Calculated results with some random noise added

monoclinic HfO2, Al_Hf-N_O complex / approximate HSE06 / thermodynamic +3/+2 level above the valence band: 1.08 eV